Output of a DFT surrogate for materials that may not exist (not calculations).

With ML-DFT-HSE06, we obtain for tungsten incorporated on the tantalum sublattice in rhombohedral Ta2CdO6 (space group R3) (remark: further charges may be stable) a donor level (+1/0) above E_v of 3.7 eV.
Calculations on lanthanum incorporated on the calcium sublattice in grossular (Al2Ca3Si3O12) with ML-r2SCAN with HSE06 band edges (remark: further charges may be stable) yield a donor level (+1/0) above E_v of 6.0 eV.
With ML-DD-RSH-CAM, we obtain for indium incorporated on the cadmium sublattice in orthorhombic WCdO3F2 (space group Cmcm) (remark: further charges may be stable) a donor level (+1/0) above E_v of 6.1 eV.
With ML-DFT-HSE06, we obtain for Sr on Mg's site in Cs4Mg3H10 (space group Cmce) (remark: further charges may be stable) a donor level (+1/0) above E_v of 0.8 eV.
With ML-DFT-HSE06, we obtain for holmium incorporated on the hydrogen sublattice in triclinic C18H15N5O (space group P-1) (remark: further charges may be stable; 4f levels left out) a donor level (+1/0) above E_v of 1.9 eV.
Calculations on vanadium on the magnesium site in monoclinic VMgBiO5 (space group P2_1/c) with ML-r2SCAN with HSE06 band edges (remark: further charges may be stable) yield a donor level (+1/0) above E_v of 3.4 eV.
Calculations on O on Cl's site in FeOCl (space group Pmmn) with ML-r2SCAN+rVV10 with HSE06 band edges (remark: further charges may be stable) yield a donor level (+1/0) above E_v of 0.8 eV.
With ML-r2SCAN with HSE06 band edges, we obtain for O vacancy in SrTiO4 (space group C2/m) (remark: further charges may be stable) a donor level (+1/0) above E_v of 1.3 eV.
Calculations on fluorine incorporated on the oxygen sublattice in monteponite (CdO) with ML-DFT-HSE06 (remark: further charges may be stable) yield a donor level (+1/0) above E_v of 0.9 eV.
Calculations on aluminum incorporated on the magnesium sublattice in orthorhombic MgSeO4 (space group Cmcm) with ML-DFT-HSE06 (remark: further charges may be stable) yield a donor level (+1/0) above E_v of 4.0 eV.
Calculations on aluminum on the strontium site in monoclinic Al2Sr4Si2O11 (space group C2) with ML-r2SCAN with HSE06 band edges (remark: further charges may be stable) yield a donor level (+1/0) above E_v of 4.7 eV.
Calculations on aluminum incorporated on the magnesium sublattice in cubic ordered Mg0.75Hg0.25Te (space group P-43m) with ML-r2SCAN+rVV10 with HSE06 band edges (remark: further charges may be stable) yield a donor level (+1/0) above E_v of 2.0 eV.